None of the values below was calculated or measured; each is a machine-learned estimate of what the named method would yield. Some random noise has been added.

[estimated HSE06] The interstitial binding energy (relative to the existing neutral cluster and a distant neutral interstitial, positive if bound) for the defect in silicon made by adding one N atom in an interstitial position to a complex of one vacancy and four Ga on adjoining lattice sites is 3.51 eV.
Turning to Sb substituting for Si in the first coordination shell of the Re-on-Ge substitution in SiGe (F-43m), the estimated HSE06 binding energy (cost of moving the two defects far apart, all species neutral) amounts to about 1.3 eV.
Checked the estimated HSE06 binding energy (energy released when two neutral defects form a neutral pair) for the Ag interstitial with the Cr-on-Si substitution as its nearest neighbour in Si (Fd-3m) and got 3.3 eV.
For In at a site normally held by Si with substitutional Bi on the Ge site as its nearest neighbour in SiGe, ordered as zinc blende (the real alloy is random), the estimated HSE06 pairing energy (isolated neutral defects minus neutral pair, positive if bound) is 1.31 eV.
The entry for germanium with the Pt_Ge substitutional defect sitting right next to a single Sn atom replacing Ge (remark: all defects neutral) records the estimated HSE06 defect-pair binding energy as about 0.0 eV.
At the estimated HSE06 level, the binding energy of the added interstitial for an extra S atom between lattice sites trapped by a dopant-vacancy complex of composition SnV in Ge (remark: all defects neutral) is 2.4 eV.
As for a pair of adjacent defects in SiGe (F-43m) comprising substitutional W on the Si site and Pd on the Ge sublattice, the neutral complex binding energy with estimated HSE06 comes out at 1.0 eV.
The short answer is that the estimated HSE06 binding energy (energy released when two neutral defects form a neutral pair) for a complex of an extra C atom between lattice sites and one Co atom in an interstitial position at nearest-neighbour separation in Ge is about 1.6 eV.
Going by estimated HSE06, the pair dissociation energy (energy needed to split the neutral pair into isolated neutral defects) for the 1NN complex of a single Na atom replacing Si with an interstitial Zn atom in SiGe (F-43m) should be 3.6 eV.
Property: binding energy (separated minus paired, all defects neutral); system: the F interstitial directly beside Na on the Si sublattice in SiGe, ordered as zinc blende (the real alloy is random); estimated HSE06 value: 1.77 eV.
Using estimated HSE06, we find that the neutral complex binding energy for the Co_i defect directly beside Mg at a site normally held by Ge in germanium is 1.7 eV.
For one Zn atom in place of a host Si atom and Pd substituting for Ge side by side in SiGe, ordered as zinc blende (the real alloy is random), the association energy (energy released on pairing, with all species neutral) expected from estimated HSE06 is 0.98 eV.
For the S_i defect added to the C2V cluster in Si (Fd-3m) (remark: all defects neutral), estimated HSE06 gives the stepwise interstitial binding energy as about 5.0 eV.
In estimated HSE06, the binding energy (drop in energy from two distant neutral defects to one neutral pair) associated with the 1NN complex of Ga occupying one Si site with Pd at an interstitial site in SiGe (F-43m) is about 1.2 eV.
